Machine-learning estimates, not calculations

Compound & Theory & Remark & Ideal work of separation [J/m²] \\
\hline
R3̄m B₁₃C₂(0001)/Fd3̄m MgCu₂(111) interface & ML-predicted r2SCAN+rVV10 & - & 3.32 \\
Pm-3m RuAl(111) on Fddd TiGe2(010) & ML-predicted r2SCAN+rVV10 & - & 4.16 \\
P4/mmm TaRu(101)/Fm3̄m BaS(100) interface & ML-predicted r2SCAN+rVV10 & this method failed a lab check: work of separation & 1.56 \\
I4/mmm Gd2BiO2(001) on F-43m LiZnP(110) & ML-predicted r2SCAN+rVV10 & this method failed a lab check: work of separation & 1.44 \\
Pm3̄m Pd₃Sn(100)/P4/nmm TmOI(001) interface & ML-predicted r2SCAN+rVV10 & this method failed a lab check: work of separation & 0.96 \\
Pt-terminated PtCoO₂(0001) (delafossite structure) with a Sr(111) overlayer & ML-predicted r2SCAN+rVV10 & this method has passed no lab check, and failed one on pairs that react & 3.65 \\
I4/mmm In(110) on I4/mcm Ir3Si(001) & ML-predicted r2SCAN+rVV10 & - & 3.28 \\
P6₃/mmc Re(0001)/Fd3̄m YNi₂(100) interface & ML-predicted r2SCAN+rVV10 & - & 3.88 \\
Pm3̄m HoRh(110)/P2₁/m HfSe₃(001) interface & ML-predicted r2SCAN+rVV10 & this method failed a lab check: work of separation & 1.8 \\
I4/mcm Hf2Si(101) on Cmcm Fe3Al2Si4(010) & ML-predicted r2SCAN+rVV10 & - & 3.62 \\
Pnma BaI₂(101)/Cmc2₁ Gd₃GaO₆(110) interface & ML-predicted r2SCAN+rVV10 & - & 0.7 \\
R3̄m Bi(0001)/R3̄m TlErS₂(0001) interface & ML-predicted r2SCAN+rVV10 & this method failed a lab check: work of separation & 0.25 \\
P6₃/mmc C(0001)/P4₂/nmc HfO₂(101) interface & ML-predicted r2SCAN+rVV10 & this method failed a lab check: work of separation & 0.37 \\
P6₃/m Si₃N₄(112̄0)/P2₁/c Bi₂O₃(010) interface & ML-predicted r2SCAN+rVV10 & - & 1.5 \\
P63mc GaN(11-20) on Pa-3 FeS2(100) & ML-predicted r2SCAN+rVV10 & - & 2.29 \\
Pm3̄n V₃Ge(100)/Pm3̄n Mo₃Si(100) interface & ML-predicted r2SCAN+rVV10 & - & 4.98 \\
SiO₂(0001) (quartz structure) with a La(001) overlayer & ML-predicted r2SCAN+rVV10 & this method failed a lab check: a work of adhesion's change between two substrates & 0.31 \\
Pna2₁ MgGeN₂(100)/P1̄ HfZrO₄(101) [baddeleyite (-101)] interface & ML-predicted r2SCAN+rVV10 & - & 2.24 \\
Pnnm CrB₄(001)/Pnnm PtO₂(100) interface & ML-predicted r2SCAN+rVV10 & this method failed a lab check: work of separation & 4.58 \\
I4̄2m Cu₂CdSnTe₄(001)/P4/nmm AgLaOS(001) interface & ML-predicted r2SCAN+rVV10 & - & 0.91 \\
F4̄3m CdSe(100)/Cmcm BaZnOS(010) interface & ML-predicted r2SCAN+rVV10 & - & 0.54 \\
P6₃/mmc Co(101̄1)/Pbcn AlTaO₄(010) interface & ML-predicted r2SCAN+rVV10 & this method failed a lab check: work of separation & 1.31 \\
Pm3̄m RuAl(110)/P6₃/mmc Sr(101̄1) interface & ML-predicted r2SCAN+rVV10 & - & 2.21 \\
P2₁/c Pd₇Se₂(001)/P6/mmm YCu₅(101̄0) interface & ML-predicted r2SCAN+rVV10 & - & 3.28 \\
Fm3̄m SnTe(111)/P3̄m1 TiS₂(0001) interface & ML-predicted r2SCAN+rVV10 & - & 0.45 \\
Pm3̄m ThRh₃(111)/Fm3̄m Pd(111) interface & ML-predicted r2SCAN+rVV10 & - & 3.77 \\
I4/mmm VNi3(001) on Fdd2 Ag2O3(010) & ML-predicted r2SCAN+rVV10 & this method failed a lab check: work of separation & 8.03 \\
Fm3̄m ThSe(100)/I4/mcm CuAl₂(110) interface & ML-predicted r2SCAN+rVV10 & - & 1.82 \\
Fm3̄m TiC(100)/P6̄2m Pt₂Ge(101̄1) interface & ML-predicted r2SCAN+rVV10 & - & 2.76 \\
Fm-3m NbN(100) on P-3m1 PtSe2(0001) & ML-predicted r2SCAN+rVV10 & - & 1.27 \\
Fm3̄m TiN(100)/Ibam V₆Si₅(110) interface & ML-predicted r2SCAN+rVV10 & - & 2.39 \\
P6₃/mmc Cd(0001)/P2₁/c Ba₂TiO₄(010) interface & ML-predicted r2SCAN+rVV10 & this method failed a lab check: work of separation & 0.6 \\